These calculated values have been blurred a little, so none is exact.

Modelling the complex formed by a vacancy on the copper sublattice and hydrogen in an interstitial position in cuprite copper(I) oxide (remark: the host may rearrange around v_Cu(0)) with approximate DFT-HSE06, one finds that the binding energy of the complex for neutral defects (> 0 is attractive) is about 2.71 eV.
We consider a (101̄2) GB in Ru (configuration 2) with one C atom at interstitial site 3 and another replacing Ru at the expanded site, for which the approximate r²SCAN (VASP, on a learned potential's structure, cutoff ev: 450, mesh ang: 32, semicore: True) energy of segregation per defect is about -0.1 eV.
The approximate DFT-r2SCAN functional places the energy required to form a vacancy for Mg migration by the vacancy mechanism in Ta (Im-3m, bcc, on Ta's site, paired with a vacancy of Ta) at 2.90 eV.
Based on approximate dielectric-dependent hybrid + spin-orbit coupling, the conduction band offset of β-Al₀.₇₅Ga₁.₂₅O₃ with respect to β-AlGaO₃ for the β-AlGaO₃/β-(AlₓGa₁₋ₓ)₂O₃ (x = 0.375) heterojunction on a (010) β-Ga₂O₃ substrate is estimated at about -0.46 eV.
If approximate DFT-HSE06 is used for the complex formed by fluorine replacing oxygen and nitrogen replacing oxygen in monoclinic hafnia, the resulting (0/-1) thermodynamic transition level above the valence band edge is about 5.58 eV.
Checked the approximate DFT-r2SCAN metastable (-1/-2) thermodynamic transition level above the valence band edge for the complex formed by arsenic replacing silicon and magnesium replacing silicon in alpha-quartz silicon dioxide (P3₂21, trigonal) and got about 5.2 eV.
Based on approximate r²SCAN with HSE06 band edges, the φBp for GaN(0001̄) covered by CuAl₂ (remark: this method failed its lab check) is estimated at about 2.3 eV.
The table lists the approximate r²SCAN (VASP, relaxed) electron barrier height shift for the B-doped a-Ti₀.₅₀(Si,Ge)0.50/Si₀.₅Ge₀.₅ junction (dopant in place of Ge at film site 3, adjacent to 5 Ti and 2 Ge, sample 3) as about -0.10 eV.
This section concerns Ta migration by the interstitial mechanism in GaP (F-43m, zinc-blende, charge 0, unpaired electrons: 1) (remark: The search reached its limit of time before it had tried every likely hop, so a lower path is likelier than usual; If the spin changes on the way, to 3 unpaired electrons, the barrier in r2SCAN could be as low as 1.66 eV; If the spin changes on the way, to 3 unpaired electrons, the barrier in HSE06 could be as low as 1.70 eV), whose energy barrier for three-dimensional migration in approximate DFT-r2SCAN is about 1.4 eV.
Q: What is the approximate DFT-HSE06 interfacial segregation energy (Si bulk reference) for S incorporated on Ge or Si sites at the boundary between the Si₀.₇₅Ge₀.₂₅ layer and the underlying Si(001) (1.69 × 10¹⁴ atoms per square centimeter) (remark: the alloy is an ordered stand-in)? A: -0.06 eV.
Approximate DFT-r2SCAN puts the energy of the highest saddle point for an impurity jump for diffusion of the N_{O}-V_{O} complex in hafnium orthosilicate (I4₁/amd, tetragonal, zircon-type, q = -1) (remark: At the highest saddle the closed shell isn't the lowest electronic state) at about 3.91 eV.
When the complex formed by nitrogen replacing oxygen and silicon replacing aluminum in theta-aluminum oxide is treated with approximate DFT-r2SCAN, the (+2/+1) thermodynamic transition level above the valence band edge is about -0.18 eV.
[approximate DFT-r2SCAN] The site-energy difference ΔE (In₀.₂₅Ga₀.₇₅N interior − GaN interior) for interstitial F at the In₀.₂₅Ga₀.₇₅N/GaN(0001) interface (2.85 × 10¹⁴ atoms per square centimeter) is about -0.6 eV.
Approximate PBE0 (-1/-2) thermodynamic transition level above the valence band edge for a vacancy on the hafnium sublattice in ferroelectric orthorhombic hafnia (remark: the host may rearrange around v_Hf(-1); v_Hf can rearrange into a lower defect): about 2.49 eV.
Here the work of separation W_sep for rhombohedral NaTlO₂(101̄4)/cubic Si(111) is given by approximate r²SCAN+rVV10 as 3.4 J/m^2.
